LaScO3(010) with a RuAl(110) overlayer; ML-r2SCAN+rVV10 with HSE06 band edges; barrier height ΦBn: 2.9 eV
Sr2TiO4(001) with an Os(0001) overlayer; ML-r2SCAN+rVV10 with HSE06 band edges; barrier height ΦBn: 1.0 eV
Na2O(110) with a Pd(111) overlayer; ML-r2SCAN+rVV10 with HSE06 band edges; barrier height ΦBn: 1.4 eV
SrMoO4(001) with a TiN(001) overlayer; ML-r2SCAN+rVV10 with HSE06 band edges; barrier height ΦBn: 0.4 eV
HfSiO4(101) with a CoAl(110) overlayer; ML-r2SCAN+rVV10 with HSE06 band edges; barrier height ΦBn: 3.5 eV
CaSnO3(001) with a K(110) overlayer; ML-r2SCAN+rVV10 with HSE06 band edges; barrier height ΦBn: 0.2 eV
Pt(001) on Al2SiO5(101) (andalusite structure); ML-r2SCAN+rVV10 with HSE06 band edges; barrier height ΦBn: 3.6 eV
SnO2(110) with a Pb(111) overlayer; ML-r2SCAN+rVV10 with HSE06 band edges; barrier height ΦBn: -0.5 eV
ZnO(10−10) with a NiAl(110) overlayer; ML-r2SCAN+rVV10 with HSE06 band edges; barrier height ΦBn: -0.1 eV
ZnWO4(010) with a Sb(0001) overlayer; ML-r2SCAN+rVV10 with HSE06 band edges; barrier height ΦBn: 0.9 eV
GaPO4(01−12) with a Co(0001) overlayer; ML-r2SCAN+rVV10 with HSE06 band edges; barrier height ΦBn: 2.6 eV
NiAl(110) on Ga2O3(11−20) (corundum structure); ML-r2SCAN+rVV10 with HSE06 band edges; barrier height ΦBn: 0.5 eV